# Machine-learning estimates for known or invented materials (not first-principles results)

ML-DFT-r2SCAN run on MoB2S4(12-31) (No. 174) finished: ionization energy = 5.6 eV